Estimates, from a fitted model

# ML-estimated zero-frequency dielectric constant; ML-estimated Debye temperature [K]; ML-estimated incompressibility [GPa]
Mn2SSe (P6_3mc) is 9.0 230 51
CsNdTa2O7 is 46.1 350 91
Eu2CoSi2O7 is 9.0 410 104
KVNiO4 is 7.8 400 61
SmScS3 is 21.4 330 82
LaMgO3 is 24.1 490 140
LaEuO3 (P-3m1) is 24.0 360 125
Ba3GaRhO6 is 13.8 330 109
WTe2PbO8 is 34.2 250 48.3